# ML estimates for real and hypothetical materials (not first-principles results)

Calculations on LaMg3Pd2 (space group P6/mmm) with ML-r2SCAN yield a reflectivity (633 nm) of 69 %. With ML-r2SCAN+rVV10, we obtain for C6H6CuN2O4 (space group C2/c) an E_coh per atom of 5.0 eV/atom. With ML-r2SCAN, we obtain for CuMg4Pt (space group I422) a longitudinal sound velocity v_L of 4.6 km s⁻¹. With ML-HSE06, we obtain for a Zn dopant on an In site in AlAs8In7 (space group F-43m) (remark: further charges may be stable) an E_CBM - E(0/1-) of 0.6 eV. With ML-DD-r2SCANH with spin-orbit coupling, we obtain for ZnAlSbS (space group R-3m) an energy by which the lowest direct gap exceeds the band gap with the DD-r2SCANH functional of 0.16 eV. Calculations on CeH2LaS2 (space group P-6m2) with ML-r2SCAN shifted to the HSE06 gap yield a direct-transition absorption onset at α = 10 × 10⁴ cm⁻¹ of 4.1 eV. With ML-r2SCAN, we obtain for GaIn3Mg2Zn4 (space group P-4m2) an imaginary part of the interband dielectric function at 1 eV of 37. With ML-r2SCAN+rVV10 with HSE06 band edges, we obtain for a Sb dopant on a Sn site in SSeSn (space group R3m) (remark: further charges may be stable) an E_CBM - E(1+/0) of 0.5 eV.